These calculated values have been blurred a little, so none is exact

Formula & Symmetry & Case & Method & Remark & Result \\
\hline
orthorhombic Si2N2O & - & substitutional Al on the Si site as a nearest neighbour of a vacant N site & approximate HSE06 & Al_Si–v_N can rearrange into a lower defect; v_N can rearrange into a lower defect & association energy for Al_Si(-1) + v_N(+1) → Al_Si–v_N(0) 1.45 eV \\
Hf0.5Zr0.5O2 in hafnia's polar orthorhombic form, with Hf and Zr in alternate (001) planes & - & N_O-W_Hf complex & approximate HSE06 & a level of N_O–W_Hf may be missing & binding energy of the -3 complex 0.06 eV \\
α-Al2O3 & - & V_O defect with the Hf_Al substitutional defect as its nearest neighbour & approximate HSE06 & - & +2/+1 transition level relative to the CBM (downward) 5.03 eV \\
bixbyite In2O3 & Ia-3 & substitutional C on the O site adjacent to Ti occupying one In site & approximate HSE06 & the host may rearrange around C_O–Ti_In(+5); C_O–Ti_In(+5) may not be converged; the host may rearrange around C_O(+4) & binding energy (positive if they attract) (C_O(+4) + Ti_In(+1) → C_O–Ti_In(+5)) -1.17 eV \\